Estimates, from a fitted model

As for lithium magnesium germanide (Li$_{2}$MgGe), its ML-estimated bandgap is 1.33 eV.
As for rubidium lanthanum silver telluride (RbLa$_{2}$Ag$_{3}$Te$_{5}$), its ML-estimated bandgap is 1.32 eV.
As for Mn0.1Fe0.9O, its ML-estimated linear thermal expansivity is 16.9 10⁻⁶/K.
As for Cl3 H6 Lu1 N2, its ML-estimated bandgap is 6.39 eV.
As for Mn2Co3P4H2O16, its ML-estimated shear modulus is 39 GPa.
As for tetragonal Mg-Ce-Ir compound Mg$_{2}$CeIr$_{2}$ (space group P4/nmm, no. 129), its ML-estimated lattice constant c is 7.90 Å.
As for potassium palladium platinum sulfide (K$_{8}$Pd$_{3}$Pt$_{9}$S$_{16}$), its ML-estimated room-temperature thermal conductivity is 2.31 W/mK.
As for the Y-Al-Ir compound YAl$_{2}$Ir$_{2}$, its ML-estimated highest phonon frequency is 376 cm⁻¹.